Surrogate-model predictions

C15 YNi₂ (100)/rhombohedral BaSnF₆ (011̄2) junction by ML-predicted r²SCAN+rVV10 (remark: this method failed a lab check: work of separation) -> work of separation 3.08 J/m²
cubic Co$_{2}$MnSi (111) with a cubic Fe (110) overlayer by ML-predicted r²SCAN+rVV10 -> work of separation 4.74 J/m²
R-3m MgAl2Se4(0001) on P-3m1 Tm2O2S(0001) by ML-predicted r²SCAN+rVV10 -> work of separation 0.41 J/m²
P63/mmc Ta4AlC3(0001) on C2/m TaSb2(10-1) by ML-predicted r²SCAN+rVV10 -> work of separation 2.41 J/m²
zinc-blende ZnTe (100) with a cubic GeTe (110) overlayer by ML-predicted r²SCAN+rVV10 -> work of separation 0.41 J/m²
fcc Pb (110) with a C15 YNi$_{2}$ (111) overlayer by ML-predicted r²SCAN+rVV10 -> work of separation 2.28 J/m²
monoclinic SrGa$_{4}$O$_{7}$ (100) with an orthorhombic ThSe$_{2}$ (101) overlayer by ML-predicted r²SCAN+rVV10 -> work of separation 1.25 J/m²
hexagonal AlB$_{2}$ (0001) with a cubic YIr$_{2}$ (111) overlayer by ML-predicted r²SCAN+rVV10 -> work of separation 4.41 J/m²
orthorhombic W$_{2}$C (111) with a cubic V$_{3}$Sb (100) overlayer by ML-predicted r²SCAN+rVV10 -> work of separation 4.66 J/m²
monoclinic CoGe (100) with a cubic LaSe (100) overlayer by ML-predicted r²SCAN+rVV10 -> work of separation 1.93 J/m²
monoclinic Ba$_{3}$P$_{14}$ (010) with a tetragonal NbP (001) overlayer by ML-predicted r²SCAN+rVV10 (remark: this method failed a lab check: work of separation) -> work of separation 2.09 J/m²
cubic ScNiBi (110) with a bcc Cr (110) overlayer by ML-predicted r²SCAN+rVV10 (remark: this method failed a lab check: work of separation) -> work of separation 2.85 J/m²